These calculated values have been blurred a little, so none is exact

Task: estimate the approximate r2SCAN result for Mg interstitial with charge +2 in Cu2O in Pn-3m (cuprite) (remark: The lowest form's or the saddle's largest moves, in the smaller cell and then in HSE06, add up to over 0.8 Å, so HSE06's value is less sure).
Answer: migration barrier (in all three dimensions) 0.38 eV

Task: estimate the approximate r2SCAN result for tungsten hopping via vacancies in Ag in Fm-3m (fcc, on Ag's site, paired with a vacancy of Ag) (remark: The lowest form has the vacancy as far from the guest as the definition allows, so they may repel, and be kept together only by the definition).
Answer: energy barrier for diffusion (excluding formation) (in all three dimensions) 1.47 eV

Q: What does approximate r2SCAN give for the Si interstitial with charge +4 in LaAlO3 in R-3c (rhombohedral) (remark: r2SCAN's barrier changed by +0.31 eV from the smaller supercell to the larger, so it may not be converged in the cell's size)?
A: The migration barrier (in all three dimensions) is 0.61 eV.

Q: What does approximate HSE06 give for Mg_In–V_In pair [-4] in InP (zinc-blende) (remark: The guest and the vacancy have formal charges of one sign, so they may repel, and be kept together only by the definition; In r2SCAN a form with the empty site further from the guest, or the host further rearranged, lies up to 0.2 eV below the lowest compact form)?
A: The migration barrier (in all three dimensions) is 1.56 eV.

Task: estimate the approximate r2SCAN result for N on the Se site paired with a Se vacancy [-1] in ZnSe (zinc-blende).
Answer: long-range migration barrier (in all three dimensions) 2.85 eV

Task: estimate the approximate r2SCAN result for Ru migration by the interstitial mechanism in Ge in Fd-3m (diamond-cubic, charge 0, unpaired electrons: 2).
Answer: migration barrier (in all three dimensions) 0.72 eV

Q: What does approximate r2SCAN give for interstitial B atoms in charge state +3 in TiO2 (anatase)?
A: The migration barrier (in all three dimensions) is 0.97 eV.

Task: estimate the approximate r2SCAN result for vacancy-assisted N on O sites (with V_O) in charge state -1 in HfO2 (polar orthorhombic) (remark: The program warned of excitonic_instability at the lowest form or on the highest hop, so an electronic state may not be the lowest; At the highest saddle the closed shell isn't the lowest electronic state; If the spin changes on the way, to 2 unpaired electrons, the barrier in HSE06 could be as low as 3.03 eV).
Answer: diffusion barrier (along [0 0 1]) 3.56 eV